Surrogate-model predictions

Within ML-estimated r2SCAN+rVV10, rhombohedral Sb(01-15) on cubic ZnSe(100) (remark: this method failed a lab check: work of separation) is found to have a work of separation of 0.38 J/m².
Within ML-estimated r2SCAN+rVV10, hexagonal Hf5Ge3(10-10) on hexagonal Hf5Al3N(10-10) is found to have a work of separation of 4.33 J/m².